Formula & Space group & Theory & Remark & Result \\
\hline
amorphous Ga₀.₀₇Sb₀.₁₃Se₀.₅S₀.₃ & - & an ML model of a learned potential & - & ρ 4.0 g/cm^3 \\
K₃Si(NO₃)F₆ & P6₃/mmc & ML-r2SCAN & - & static εr 5.4 \\
Li₂Cu₂Si & R-3m & ML-r2SCAN & - & bulk modulus B 77 GPa \\
Pnma GeS(001) on I4/mmm Na2HgO2(001) & - & ML-r2SCAN+rVV10 with HSE06 band edges & - & hole barrier from GeS into Na₂HgO₂ 0.5 eV \\
(20-1) Ti₂ZnN surface & C2/m & ML-r2SCAN & - & specific surface energy 1.7 J m-2 \\
PbZrₓHf₁₋ₓO₃ (x = 0.5)/SrₓPb₁₋ₓHfO₃ (x = 0.5), coherently strained to (001)-oriented Ba₀.₅Sr₀.₅HfO₃ & - & an ML model of a dielectric-dependent hybrid + spin-orbit coupling & this method failed a lab check & hole barrier from PbZr₀.₅Hf₀.₅O₃ into Sr₀.₅Pb₀.₅HfO₃ 0.0 eV \\
Ca5Au2Cd & I4/mcm & ML-r2SCAN & - & bulk modulus B 36 GPa \\
Mg₂As₂O₇ & Fd-3m & ML-HSE06 & - & estimated VBM–CBM gap 2.7 eV \\